All values below are estimates from a machine-learned model of what the named method would give, not calculations or measurements. Some random noise has been added.

The ML-r2SCAN+rVV10 value of the relaxed work of separation for Al(111) in contact with LaB6(111) (calcium hexaboride structure) across an interface containing C at a coverage of 0.85 ML (remark: this method has passed no lab check, and failed one on pairs that react) is 1.1 J/m2.
For a complex of the Zr-on-Sn substitution and the H_O substitutional defect at nearest-neighbour separation in litharge-type SnO, the ML-HSE06 neutral-pair binding energy (positive when the pair is more stable than its separate neutral parts) is about -0.45 eV.
Next is N substituting for O adjacent to a single Na interstitial in tetragonal SrTiO3, where ML-HSE06 puts the pair dissociation energy (energy needed to split the neutral pair into isolated neutral defects) at 2.4 eV.
The table lists the ML-r2SCAN interfacial segregation energy for an interstitial Mn atom placed at the ZrGe2-on-Ge(001) interface (remark: an idealized interface) as -3.45 eV.
With ML-r2SCAN, the relaxed work of separation for the RuAl(110)/ζ-Fe2N-type W2C(101) interface with H at a dose of 3.5e14 cm^-2 (remark: not checked against measurements) is 3.4 J/m2.
Property: pair binding strength (energy by which the neutral pair lies below its separate neutral constituents); system: a defect pair in La2O3 with substitutional Bi on the La site next to a single Ag atom replacing La; ML-HSE06 value: 2.9 eV.
The predicted incremental interstitial binding energy for the H_i defect added to a cluster of two Ga substituted next to a vacancy in silicon (remark: all defects neutral), using ML-HSE06, is about 2.5 eV.
System: the Co_i defect adjacent to an extra Cu atom between lattice sites in silicon; functional: ML-HSE06; binding energy (cost of moving the two defects far apart, all species neutral): 0.83 eV.
The ML-HSE06 result for the neutral-pair binding energy (positive when the pair is more stable than its separate neutral parts) of interstitial Zn immediately neighbouring an extra C atom between lattice sites in silicon is 2.01 eV.
In ML-HSE06, the neutral binding energy (referenced to the two isolated neutral defects, positive if pairing is favoured) associated with a complex of a substitutional Zr atom and B at a site normally held by Ge at nearest-neighbour separation in Ge is 0.8 eV.
Property: binding energy; system: an interstitial O atom and a substitutional vanadium atom on neighbouring sites in germanium (remark: all defects neutral); ML-HSE06 value: 1.9 eV.
For reference, the ML-r2SCAN segregation energy (negative when the best interface site is more stable than a site inside the semiconductor) for an interstitial Cu atom at the plane of contact between Y5Ge3 and Si(001) (remark: an idealized interface) is -1.2 eV.
Using ML-r2SCAN+rVV10, we find that the work of separation (relaxed separated slabs minus the joined interface, per unit area, with the impurity on its preferred side) for the Mo(110)/baddeleyite-type HfO2(111) junction incorporating N at a dose of 1.0e15 cm^-2 (remark: this method failed a lab check: a work of adhesion's change between two substrates) is about 0.7 J/m2.
In ML-HSE06, the binding energy (separated minus paired, all defects neutral) associated with ZrO2 (P21/c) containing Sb at a site normally held by O and one Sn atom in place of a host Zr atom as nearest neighbours is 0.58 eV.
ML-HSE06 interstitial-to-cluster binding energy for interstitial Pd added to a monovacancy with one N substituted in its first shell in germanium (remark: all defects neutral): about 3.07 eV.
The ML-HSE06 prediction for the trapping energy (energy released when the neutral cluster binds one more neutral interstitial) of one Cl atom in an interstitial position added to a complex of one vacancy and three Bi on adjoining lattice sites in Ge (Fd-3m) is 2.0 eV.
Estimated defect-pair binding energy (all species neutral, positive for attraction) for MoS2 (P63/mmc) with an empty Mo lattice site sitting right next to interstitial F (ML-HSE06): 1.4 eV.
With exchange and correlation described by ML-r2SCAN, the interfacial segregation energy (energy at the preferred interface site, taking the semiconductor interior as zero) for Ta2C on Si(001) with a single B atom replacing Si at the interface (remark: an idealized interface) is -0.89 eV.
